Machine-learning estimates, not calculations

| compound | space group | system | theory | result |
|---|---|---|---|---|
| α-aluminum(III) oxide | R-3c | complex of a C atom occupying an O lattice site and a Sn atom occupying an Al lattice site | ML-estimated HSE06 | pairing energy (energy released on pairing) for C_O[2-] + Sn_Al[-] -> (C_O-Sn_Al)[3-] 0.07 eV |
| AlN (aluminium nitride) | - | complex of a Te atom occupying a N lattice site and a W atom occupying an Al lattice site | ML-HSE06 | pairing energy (energy released on pairing) for Te_N[+] + W_Al[3+] -> (Te_N-W_Al)[4+] -1.14 eV |
| monoclinic hafnium(IV) oxide | P21/c | complex of a Mo atom occupying a Hf lattice site and a Ta atom occupying a Hf lattice site | ML-HSE06 | pairing energy (energy released on pairing) for EF at midgap -0.16 eV |
| 3C-carborundum | F-43m | complex of a N atom occupying a Si lattice site and the Fe interstitial | estimated HSE06 | pairing energy (energy released on pairing) for N_Si[0] + Fe_i[0] -> (N_Si-Fe_i)[0] 1.6 eV |
| diamond (carbon) | - | complex of a Be substitutional and the N interstitial | surrogate HSE06 | pairing energy (energy released on pairing) for Be_C[-] + N_i[0] -> (Be_C-N_i)[-] 3.62 eV |
| Si (elemental silicon) | - | complex of an Ag substitutional and the Cl interstitial | surrogate HSE06 | pairing energy (energy released on pairing) for Ag_Si[-] + Cl_i[+] -> (Ag_Si-Cl_i)[0] 1.28 eV |
| GaN (gallium mononitride) | - | complex of a Ga vacancy and the Na interstitial | ML-HSE06 | pairing energy (energy released on pairing) for V_Ga[0] + Na_i[+] -> (V_Ga-Na_i)[+] 1.01 eV |
| diamond-cubic Ge | Fd-3m | N on Ge's site next to Zn on Ge's site | estimated HSE06 | pairing energy (energy released on pairing) for N_Ge[+] + Zn_Ge[2-] -> (N_Ge-Zn_Ge)[-] 1.41 eV |